Machine-learning estimates for possibly hypothetical materials:

an amorphous SiO2/HfO2 stack with an oxide layer whose cations are 50% calcium and 50% samarium was studied in ML-r²SCAN (remark: a learned potential made the glass; this method failed a lab check; the HfO2 is largely crystalline), where its gate threshold voltage shift equals -0.722 V.

amorphous ZrYSrON (28.8 at.% Zr, 7 at.% Y, 5.4 at.% Sr, 29.4 at.% O and 29.4 at.% N) was studied in ML-r2SCAN+rVV10 (remark: a learned potential made the glass), where its Young modulus equals 119 GPa.